Neural-network predictions

## monoclinic CsMn2WCl8 [P2/m]
ML-DFT-HSE06 results
predicted band gap: 2.43 eV

## monoclinic Rb4TiPbO6 [C2/m]
ML-DFT-HSE06 results
predicted band gap: 3.20 eV

## triclinic PbMoO3(SeO3) [P-1]
ML-DFT-HSE06 results
predicted band gap: 3.42 eV

## monoclinic V3FeGe2F15 [C2/c]
ML-DFT-HSE06 results
predicted band gap: 2.13 eV

## rhombohedral Cu2TeS [R3m]
ML-DFT-HSE06 results
predicted band gap: 0.00 eV

## orthorhombic TiPd3Sn [Cmcm]
ML-DFT-HSE06 results
predicted band gap: 0.00 eV

## orthorhombic NiGaCrO4 [Imma]
ML-DFT-HSE06 results
predicted band gap: 4.04 eV

## tetragonal DyPaSe4 [I4_1/amd]
ML-DFT-HSE06 results
remark: 4f levels left out
predicted band gap: 1.24 eV

## tetragonal Rb2VCl4 [I4/mmm]
ML-DFT-HSE06 results
predicted band gap: 4.08 eV

## triclinic MoSb14O24 [P1]
ML-DFT-HSE06 results
predicted band gap: 3.37 eV

## orthorhombic Si2Ag4Se3S3 [Cmc2_1]
ML-DFT-HSE06 results
predicted band gap: 2.09 eV

## monoclinic ZnB2O4 [Pc]
ML-DFT-HSE06 results
predicted band gap: 6.56 eV

## trigonal Zr3O2 [P-3m1]
ML-DFT-HSE06 results
predicted band gap: 0.00 eV

## trigonal CaZn2Sb2 [P-3m1]
ML-DFT-HSE06 results
predicted band gap: 0.33 eV

## Ag7CuCd4Si4S16 [Iba2]
ML-DFT-HSE06 results
predicted band gap: 2.03 eV

## Sr4GeSeBr2 [P2/m]
ML-DFT-HSE06 results
predicted band gap: 0.51 eV